Q: What does ML-r2SCAN+rVV10 give for the (112) facet of SrMgCl4 (#88)?
A: The ionization energy is 7.69 eV.

Task: estimate the ML-r2SCAN+rVV10 result for the (011) surface of Ra2ZnBi2 (Ibam).
Answer: ionization energy 3.37 eV

Q: What does ML-r2SCAN give for the (001) surface of InSiO3 (C2/m)?
A: The ionization energy is 5.68 eV.

Q: What does ML-r2SCAN give for the (010) surface of LiInTe (Cmcm)?
A: The ionization energy is 3.96 eV.